Values estimated by a neural network for known or invented materials (not calculations)

CaFeN3 (101) surface in Pmma, #51 by ML-r2SCAN meta-GGA → WF 3.3 eV
BaC2N2O6F4 in P21/c, #14 by ML-r²SCAN+rVV10 → effective mass of holes 17 m_e
glassy Si0.8Sc0.2O1.114N0.524 by ML-r2SCAN meta-GGA (remark: a learned potential made the glass) → energy of formation (E_form) -2.4 eV/atom
AlIn7Ga24As32 in C2, #5 by ML-r2SCAN meta-GGA → bulk modulus 68 GPa
Al3Zn12Ga12Pt in P-1, #2 by ML-r2SCAN meta-GGA → plasma energy 5.7 eV
amorphous Hf97Al3 oxide by ML-r²SCAN+rVV10 (remark: a learned potential made the glass) → Young's modulus 152 GPa
MoCr4Ru (210) surface in F-43m, #216 by ML-r2SCAN meta-GGA → WF 4.3 eV
Zr2O in Fd-3m, #227 by ML-r²SCAN+D4 → estimated bandgap energy 0.0 eV
SrAuOS in R-3m, #166 by ML-r²SCAN+rVV10 → modulus of rigidity (G) 23 GPa
CaRh2GeSi in I4mm, #107 by ML-r2SCAN meta-GGA → bulk modulus 120 GPa
Th3Co2Si3 in Cmcm by ML-r2SCAN meta-GGA → bulk modulus 107 GPa
LaCuO2 in R-3m, #166 by ML-r2SCAN meta-GGA → static dielectric constant ε_0 12
NaHfFe2Ni in I-4m2, #119 by ML-r2SCAN meta-GGA → modulus of rigidity (G) 30 GPa
glassy Sb16Ge9S75 by ML-r²SCAN+D3 (remark: a learned potential made the glass) → energy of formation (E_form) -0.1 eV/atom
ZrSiS contact to 1L-SnSe2 by ML-r²SCAN+rVV10 → unrelaxed work of separation W_sep 0.3 J/m^2
K3HBr2 (10-10) surface in P-3m1, #164 by ML-r²SCAN+rVV10 → surface energy 0.3 J/m^2
Cs2NiC2 in P-3m1, #164 by ML-r2SCAN meta-GGA → average linear thermal expansion coefficient at 300 K 18 10⁻⁶/K
MnAl8Zn2 in C2/m, #12 by ML-r2SCAN meta-GGA → plasma energy 4.7 eV
ThTi5Cu9Mo in Cmcm, #63 by ML-r2SCAN meta-GGA → bulk modulus 141 GPa
Hf4Al9Zn8Ir3 in Cmmm, #65 by ML-r2SCAN meta-GGA → estimated bandgap energy 0.0 eV
CsCeSiS4 in P212121, #19, cesium vacancy (VCs) by ML-DD-RSH-CAM (remark: further charges may be stable) → (−1/0) defect level above the top of the valence band 1.7 eV
MnRh5Zn4 in P4/mmm, #123, Zn_Mn + Mn_Zn antisite pair, charge: 0 by ML-r2SCAN meta-GGA → total energy change on exchanging the positions of two nearby atoms 0.1 eV
Pb(001)/LaScO3(010) interface by ML-r²SCAN+rVV10 with HSE06 band edges → n-type Schottky barrier height 2.7 eV
monolayer PbI2 on Tl(0001) by ML-r²SCAN+rVV10 with HSE06 band edges (remark: this method failed a lab check) → n-type Schottky barrier height -0.4 eV
glassy 69ZnO-18GeO2-13BaO (mol%) by ML-r²SCAN+rVV10 (remark: a learned potential made the glass) → formation energy relative to the pure elements -1.8 eV/atom
NaMg15Zn4Sb13Te (01-1) surface in P-1, #2 by ML-r2SCAN meta-GGA → IP 4.4 eV
glassy WO2.257N0.495 by ML-r²SCAN+rVV10 (remark: a learned potential made the glass) → formation energy relative to the pure elements -2.0 eV/atom
amorphous Fe76Ge9Si15 by ML-r2SCAN meta-GGA (remark: a learned potential made the glass; the modulus is about 15% above a fully relaxed glass's) → Young's modulus 146 GPa
Tl(0001)/SrSnO3(001) interface by ML-r²SCAN+rVV10 with HSE06 band edges → n-type Schottky barrier height 0.3 eV
LuSi/ZnO(000-1) contact by ML-r2SCAN meta-GGA → interface energy E_int -5.4 J/m^2
BaSr2Ga9Ni6 (110) surface in Im-3m, #229 by ML-r2SCAN meta-GGA → WF 3.1 eV
AgNbO3–LaAl0.25Y0.75O3 heterointerface on a (001) LaScO3 substrate by an ML model of a dielectric-dependent hybrid + SOC (remark: this method failed a lab check) → conduction band offset (LaAl0.25Y0.75O3 relative to AgNbO3) 3.6 eV